Surrogate-model predictions

ML-r2SCAN+rVV10 run on orthorhombic Ca2Si(011) on polar orthorhombic ZrO2(110) finished: ideal work of separation (W_sep) = 1.85 J/m²
ML-r2SCAN+rVV10 run on P-3m1 CaZn2As2(0001) on P42/nmc ZrO2(101) finished: ideal work of separation (W_sep) = 0.77 J/m²
ML-r2SCAN+rVV10 run on cubic TmAu(100) on cubic BaSnO3(110) (remark: this method failed a lab check: work of separation) finished: ideal work of separation (W_sep) = 3.5 J/m²
ML-r2SCAN+rVV10 run on Fm-3m La(100) on P3121 GeO2(01-11) (remark: this method failed a lab check: work of separation) finished: ideal work of separation (W_sep) = 3.88 J/m²
ML-r2SCAN+rVV10 run on Cmcm TaB(001) on Fm-3m ScB12(111) finished: ideal work of separation (W_sep) = 5.4 J/m²
ML-r2SCAN+rVV10 run on cubic SrHg(111) on hexagonal CuAlO2(11-20) (remark: this method failed a lab check: work of separation) finished: ideal work of separation (W_sep) = 1.34 J/m²
ML-r2SCAN+rVV10 run on I4/mmm MoSi2(101) on Fm-3m HoTe(100) finished: ideal work of separation (W_sep) = 1.78 J/m²
ML-r2SCAN+rVV10 run on cubic ZrO2(110) on cubic Lu2Ti2O7(110) finished: ideal work of separation (W_sep) = 1.96 J/m²
ML-r2SCAN+rVV10 run on cubic Laves phase YRh2(100) on cubic Nb3Sn(100) finished: ideal work of separation (W_sep) = 4.65 J/m²
ML-r2SCAN+rVV10 run on hexagonal Co(0001) on B2 PrCd(111) finished: ideal work of separation (W_sep) = 2.9 J/m²
ML-r2SCAN+rVV10 run on tetragonal LaOF(100) on cubic RuSe2(100) finished: ideal work of separation (W_sep) = 0.64 J/m²
ML-r2SCAN+rVV10 run on D0a Cu3Al(021) on orthorhombic AlInN2(010) [wurtzite (10-10)] (remark: this method failed a lab check: work of separation) finished: ideal work of separation (W_sep) = 2.08 J/m²